{"compound": "lithium carbonate (001) (zabuyelite type)–nickel monoaluminide (110) interface", "method": "ML-r2SCAN+rVV10", "remark": "this method failed a lab check", "work of separation (WoS) [J/m^2]": 0.4}